Estimated by a model fitted to DFT

{"compound": "monoclinic HfO2", "system": "O self-interstitial next to vanadium at an interstitial site", "method": "ML-DFT-HSE06", "binding energy (positive if they attract) (between neutral defects) [eV]": 3.85}